Estimated by a model fitted to DFT

| crystal | symmetry | system | method | result |
|---|---|---|---|---|
| α-Al2O3 | R-3c | gallium–sodium defect pair (Ga_Al–Na_Al) | ML-predicted HSE | binding energy of the complex for Fermi energy at the valence band edge (> 0 is attractive) -0.12 eV |
| rock-salt MgO | - | boron–cadmium defect pair (B_Mg–Cd_Mg) | surrogate HSE | binding energy of the complex for (B_Mg-Cd_Mg)^× from B_Mg^× + Cd_Mg^× (> 0 is attractive) 0.75 eV |
| 4H-SiC | P63mc | O on C's site next to interstitial K | surrogate HSE | binding energy of the complex for neutral pair from neutral constituents (> 0 is attractive) 1.03 eV |
| InGaZnO4 | P2/m | tantalum–titanium defect pair (Ta_Ga–Ti_Ga), alloy in an ordered configuration | ML-estimated HSE | binding energy of the complex for Fermi energy at the conduction band edge (> 0 is attractive) -0.45 eV |
| β-Ga2O3 | C2/m | titanium–hydrogen defect pair (Ti_Ga–H_i) | ML-estimated HSE | binding energy of the complex for (Ti_Ga-H_i)^•• from Ti_Ga^• + H_i^• (> 0 is attractive) -0.39 eV |
| diamond-cubic Ge | Fd-3m | interstitial Cl next to interstitial Cu | ML-estimated HSE | binding energy of the complex for (Cl_i-Cu_i)^× from Cl_i^× + Cu_i^• + e⁻ (> 0 is attractive) 0.49 eV |
| monoclinic ZrO2 | - | tantalum–tantalum defect pair (Ta_Zr–Ta_Zr) | ML-HSE | binding energy of the complex for Fermi energy at the conduction band edge (> 0 is attractive) 0.18 eV |
| low quartz (SiO2) | - | tin–vacancy defect pair (Sn_Si–V_Si) | ML-predicted HSE | binding energy of the complex for neutral pair from neutral constituents (> 0 is attractive) 1.53 eV |